Crystal & Space group & Method & Ionisation energy [eV] \\
\hline
(110) NaBiCd4O4(CuO3)2 surface & Pnma & ML-DFT (r2SCAN) & 5.30 \\